Machine-learning estimates for possibly hypothetical materials:

ML-DFT-r2SCAN run on LaGe/BP(110) metal-semiconductor junction finished: specific interface energy γ_i = 0.5 J/m2
ML-DFT-r2SCAN run on TiH2/Cd2SeTe(001) metal-semiconductor junction finished: specific interface energy γ_i = 0.6 J/m2
ML-DFT-r2SCAN run on Pd2Ga on InAs(001) finished: specific interface energy γ_i = 0.8 J/m2
ML-DFT-r2SCAN run on YCu5 on InP(110) finished: specific interface energy γ_i = 0.0 J/m2